Surrogate-model predictions

ML-HSE06 run on baddeleyite (ZrO2), Cl_i defect directly beside substitutional Mg on the Zr site finished: binding energy (positive if they attract) (Mg_Zr(-2) + Cl_i(-1) → Mg_Zr–Cl_i(-3)) = 0.35 eV
ML-HSE06 run on 4H-SiC, antimony substituting for carbon next to an yttrium atom occupying a silicon site finished: binding energy (positive if they attract) (Sb_C(+1) + Y_Si(0) → Sb_C–Y_Si(+1)) = 0.79 eV
ML-predicted HSE06 run on wurtzite AlN (P63mc), one O atom in place of a host N atom and Sr substituting for Al side by side finished: fixed-charge binding energy for O_N(+1) + Sr_Al(0) → O_N–Sr_Al(+1) = 1.08 eV
ML-estimated HSE06 run on diamond-cubic Ge (Fd-3m), P replacing a Ge atom paired with interstitial C finished: binding energy of the complex formed via P_Ge(+1) + C_i(-1) + e⁻ → P_Ge–C_i(-1) = 1 eV
ML-HSE06 run on monoclinic HfO2, 1NN complex of one Y atom in place of a host Hf atom with an extra Cr atom between lattice sites finished: binding energy evaluated at the host's own trapped hole's level = 0.67 eV
surrogate HSE06 run on 2H-MoS2, Al on the Mo sublattice directly beside a single Sn atom replacing Mo finished: binding energy (positive if they attract) (Fermi level at the conduction band's bottom) = -1.54 eV
ML-estimated HSE06 run on SiGe, ordered as zinc blende (the real alloy is random), Al_Ge-C_Si complex finished: binding energy (positive if they attract) (Fermi level at the conduction band's bottom) = 0.38 eV
estimated HSE06 run on bixbyite In2O3, first-neighbour pair formed by the Zn-on-In substitution and interstitial Li finished: binding energy with pair and constituents neutral = 2.58 eV
ML-predicted HSE06 run on α-quartz SiO2, iodine in place of one oxygen atom paired with a missing silicon atom finished: binding energy (positive if they attract) (I_O(+2) + v_Si(0) → I_O–v_Si(+2)) = 8.93 eV
estimated HSE06 run on fluorite CaF2, Co atom at an interstitial site beside a P atom occupying a Ca site finished: binding energy of the complex formed via P_Ca(-1) + Co_i(0) → P_Ca–Co_i(-1) = 2.49 eV
estimated HSE06 run on crystalline InGaZnO4, with Ga and Zn ordered in rows, Be in place of one Ga atom next to Sc substituting for In finished: binding energy of the complex formed via Be_Ga(0) + Sc_In(0) → Be_Ga–Sc_In(0) = 0.02 eV
surrogate HSE06 run on wurtzite ZnO, complex of Sn replacing a Zn atom and a Cr atom at an interstitial site finished: binding energy with pair and constituents neutral = 0.65 eV
ML-estimated HSE06 run on 2H-WSe2 (P63/mmc), Ti_W substitutional defect next to substitutional P on the Se site finished: pair binding energy at total charge -2 = -0.5 eV
ML-HSE06 run on rutile SnO2, substitutional In on the Sn site directly beside one Hf atom in place of a host Sn atom finished: binding energy evaluated at the conduction band's bottom = 0.11 eV
surrogate HSE06 run on hexagonal GaN, Zn at a site normally held by Ga with one Na atom in an interstitial position as its nearest neighbour finished: neutral binding energy = 3.57 eV
ML-predicted HSE06 run on bixbyite Y2O3, Mg_Y-N_O complex finished: binding energy (positive if they attract) (between neutral defects) = 1.59 eV
ML-predicted HSE06 run on diamond, nearest-neighbor pair of a Co_i interstitial and a vacant C site finished: complex binding energy for total charge -2 = 6.84 eV
ML-predicted HSE06 run on zinc-blende GaSb (F-43m), Na_Ga-Te_Sb complex finished: reaction energy gain for Na_Ga(-2) + Te_Sb(+1) → Na_Ga–Te_Sb(-1) = 0.87 eV
ML-HSE06 run on In0.5Ga0.5As, with In and Ga in alternate (001) planes (the real alloy is mostly random), silicon atom occupying an indium site next to interstitial oxygen finished: binding energy (attraction positive) for Si_In(+1) + O_i(0) → Si_In–O_i(+1) = 0.48 eV
ML-HSE06 run on ZnTe (F-43m), Fe on Zn's site next to Ge on Zn's site finished: binding energy (positive if they attract) (Fe_Zn(0) + Ge_Zn(0) → Fe_Zn–Ge_Zn(0)) = 0.15 eV
surrogate HSE06 run on hexagonal La2O3, complex of Cd in place of one La atom and a Si atom occupying an O site finished: reaction energy gain for Cd_La(-1) + Si_O(+2) → Cd_La–Si_O(+1) = 1.92 eV
ML-predicted HSE06 run on Si2N2O (Cmc21), Zr on Si's site next to interstitial H finished: binding energy for Zr_Si(-2) + H_i(-1) → Zr_Si–H_i(-3) = -0.42 eV
ML-estimated HSE06 run on alpha-aluminum oxide, substitutional tungsten on the aluminum site paired with an interstitial vanadium atom finished: E_b (> 0 is attractive) for n-type limit, E_F = E_c = 1.98 eV
estimated HSE06 run on silicon, Al_Si-Mn_i pair finished: binding energy for all-neutral constituents = 1.69 eV